Surrogate-model predictions

formula  space group  case  theory  remark  result
rhombohedral LaAlO3  R-3c  Cd on Al's site next to K on Al's site  ML-HSE  shallow levels aren't counted  donor level (0/+) above Ev 0.52 eV
cubic yttrium oxide  -  yttrium self-interstitial paired with tungsten incorporated on the yttrium sublattice  estimated HSE  shallow levels aren't counted  double acceptor level (2−/−) above Ev 5.31 eV
AlN (aluminum nitride)  -  lutetium incorporated on the aluminum sublattice paired with carbon incorporated on the nitrogen sublattice  estimated HSE  shallow levels aren't counted  transition level (3+/4+) above Ev 0.36 eV
alpha-Al2O3  R-3c  Be on Al's site next to interstitial H  ML-estimated HSE  shallow levels aren't counted  donor level (0/+) above Ev 0.63 eV
monoclinic hafnium oxide  -  selenium incorporated on the oxygen sublattice paired with scandium incorporated on the hafnium sublattice  ML-predicted HSE  shallow levels aren't counted  transition level (+/3+) above Ev 1.48 eV
rutile tin dioxide  P42/mnm, No. 136  silicon incorporated on the oxygen sublattice paired with chlorine incorporated on the oxygen sublattice  estimated HSE  shallow levels aren't counted  donor level (0/+) above Ev 2.18 eV
low quartz (silica)  -  interstitial sodium atom paired with an interstitial potassium atom  ML-estimated HSE  shallow levels aren't counted  transition level (0/2+) above Ev 5.13 eV
2H-molybdenum disulfide  P63/mmc, No. 194  interstitial nitrogen atom paired with silicon incorporated on the molybdenum sublattice  ML-HSE  shallow levels aren't counted  acceptor level (−/0) above Ev 0.39 eV
ordered Hf0.5Zr0.5O2  Pc, No. 7  missing oxygen atom paired with boron incorporated on the hafnium sublattice, modeled as an ordered alloy  surrogate HSE  shallow levels aren't counted  transition level (5−/3−) above Ev 5.45 eV
α-quartz germanium dioxide  -  oxygen self-interstitial paired with scandium incorporated on the germanium sublattice  surrogate HSE  shallow levels aren't counted  donor level (0/+) above Ev 1.55 eV
β-gallium oxide  -  interstitial lithium atom paired with copper incorporated on the gallium sublattice  surrogate HSE  shallow levels aren't counted  acceptor level (−/0) above Ev 2.21 eV
InP (indium phosphide)  -  gallium incorporated on the phosphorus sublattice paired with cadmium incorporated on the indium sublattice  ML-HSE  shallow levels aren't counted  acceptor level (−/0) above Ev 1 eV
GaN (gallium nitride)  -  tungsten incorporated on the gallium sublattice paired with aluminum incorporated on the gallium sublattice  ML-predicted HSE  shallow levels aren't counted  double donor level (+/2+) above Ev 1.87 eV
ZnO (zinc oxide)  -  tantalum incorporated on the zinc sublattice paired with niobium incorporated on the zinc sublattice  ML-HSE  shallow levels aren't counted  transition level (3+/4+) above Ev 1.35 eV
3C-silicon carbide  -  interstitial lithium atom paired with bromine incorporated on the silicon sublattice  ML-estimated HSE  shallow levels aren't counted  donor level (0/+) above Ev 1.96 eV
monoclinic zirconia  -  interstitial nickel atom paired with an interstitial nitrogen atom  estimated HSE  shallow levels aren't counted  acceptor level (−/0) above Ev 3.31 eV